Machine-learning estimates, not calculations

We ran ML-r2SCAN+rVV10 on Pm-3n Mo3Ga(110) on I4/mcm Nb5Ge3(110) and found that its interface separation energy is 5.1 J/m2. We ran ML-r2SCAN+rVV10 on Ru (0001) on Zr$_{2}$Se (010) and found that its interface separation energy is 4.02 J/m2. We ran ML-r2SCAN+rVV10 on HfN (100) on CuNbO$_{3}$ (021) (remark: this method failed a lab check: work of separation) and found that its interface separation energy is 2.07 J/m2. We ran ML-r2SCAN+rVV10 on TlAgTe (001) on SiO$_{2}$ (101) [I-42d] and found that its interface separation energy is 1.78 J/m2. When Ba$_{2}$ZnN$_{2}$ (001) on monoclinic Al$_{2}$O$_{3}$ (100) is calculated with ML-r2SCAN+rVV10, the interface separation energy is 0.55 J/m2. We ran ML-r2SCAN+rVV10 on Nb (110) on Zr (10-11) and found that its interface separation energy is 3.84 J/m2. We ran ML-r2SCAN+rVV10 on SrCl$_{2}$ (110) on RbGeI$_{3}$ (110) and found that its interface separation energy is 0.25 J/m2. When Pt$_{3}$Ge$_{2}$ (001) on MgI$_{2}$ (0001) is calculated with ML-r2SCAN+rVV10 (remark: this method failed a lab check: work of separation), the interface separation energy is 0.25 J/m2.